Values estimated by a neural network for possibly hypothetical materials.

| formula | theory | remark | dens. [g/cm³] |
|---|---|---|---|
| nickel-zinc-silicon glass (63 at.% Ni, 14 at.% Zn and 23 at.% Si) | ML-r²SCAN | a learned potential made the glass | 7.73 |
| amorphous germanium-arsenic-tellurium-selenium (13 at.% Ge, 10 at.% As, 70 at.% Te and 7 at.% Se) | ML-r2SCAN+rVV10 | a learned potential made the glass | 5.37 |
| amorphous germanium-arsenic-antimony-selenium (51 at.% Ge, 10 at.% As, 7 at.% Sb and 32 at.% Se) | ML-r2SCAN+rVV10 | a learned potential made the glass | 5.01 |
| amorphous Ta-Si-Al-O (cation ratio Ta:Si:Al = 55:30:15) | ML-r2SCAN+rVV10 | a learned potential made the glass | 5.39 |